Surrogate-model predictions for possibly hypothetical materials:

Calculations on monoclinic VAlLa2O6 (space group No. 14) with ML-r2SCAN+U and HSE06 yield a high-frequency dielectric constant ε_∞ of 4.49.
Calculations on Al4Sb3As (space group P-43m) with ML-HSE06 yield a high-frequency dielectric constant ε_∞ of 9.7.
Calculations on monoclinic WURb2Sb2O12 (space group No. 3) with ML-HSE06 yield a high-frequency dielectric constant ε_∞ of 3.31.
Calculations on TiVO3 (space group R32) with ML-HSE06, on the structure from r2SCAN+U yield a high-frequency dielectric constant ε_∞ of 8.8.
Calculations on trigonal TiBaTeO6 (space group No. 163) with ML-r2SCAN yield a high-frequency dielectric constant ε_∞ of 3.67.
Calculations on hexagonal RuSn3S4 (space group No. 186) with ML-r2SCAN and r2SCAN+rVV10 yield a high-frequency dielectric constant ε_∞ of 11.5.
With ML-HSE06, on the structure from r2SCAN+U, we obtain for Mg3ZrTi2O9 (space group R3c) a high-frequency dielectric constant ε_∞ of 4.24.
With ML-HSE06, we obtain for tetragonal Tl2HgTe4 (space group No. 82) a high-frequency dielectric constant ε_∞ of 12.7.
With ML-HSE06, we obtain for orthorhombic CoBaF5 (space group No. 19) a high-frequency dielectric constant ε_∞ of 2.56.
With ML-r2SCAN and r2SCAN+rVV10, we obtain for rhombohedral CeTlS2 (space group No. 166) a high-frequency dielectric constant ε_∞ of 6.36.
With ML-r2SCAN, we obtain for NaTbZnSe3 (space group Cc) an electronic part of the relative permittivity at the r²SCAN level of 5.66.
Calculations on triclinic SnAgF6 (space group No. 2) with ML-HSE06 yield a high-frequency dielectric constant ε_∞ of 2.46.
Calculations on orthorhombic BiBO (BiB3O6) (space group No. 33) with ML-r2SCAN yield an electronic part of the relative permittivity at the r²SCAN level of 3.95.
Calculations on V2O5 (space group P42/m) with ML-r2SCAN yield a high-frequency dielectric constant ε_∞ of 5.73.
With ML-HSE06, we obtain for ScAlSe3 (space group C2/m) a high-frequency dielectric constant ε_∞ of 6.42.
With ML-HSE06, we obtain for triclinic InHo3O6 (space group No. 1) a high-frequency dielectric constant ε_∞ of 3.76.
With ML-HSE06, we obtain for monoclinic Al2CaSiO6 (space group No. 5) a high-frequency dielectric constant ε_∞ of 2.90.
With ML-HSE06, we obtain for orthorhombic MnMgBaS3 (space group No. 62) a high-frequency dielectric constant ε_∞ of 4.78.
With ML-r2SCAN+U and HSE06, we obtain for NiGe2O5 (space group P21/c) a high-frequency dielectric constant ε_∞ of 3.70.
Calculations on Mg3TeSe2 (space group C2/c) with ML-r2SCAN yield an electronic part of the relative permittivity at the r²SCAN level of 6.45.
With ML-r2SCAN and r2SCAN+rVV10, we obtain for monoclinic Cs2CI (space group No. 15) a high-frequency dielectric constant ε_∞ of 2.79.
With ML-r2SCAN, we obtain for tetragonal BiSr4AsO (space group No. 107) a high-frequency dielectric constant ε_∞ of 7.26.
Calculations on Hf2GePbO8 (space group I-4) with ML-HSE06 yield a high-frequency dielectric constant ε_∞ of 4.76.
Calculations on trigonal Nb4Li3KO8 (space group No. 164) with ML-HSE06 yield a high-frequency dielectric constant ε_∞ of 7.00.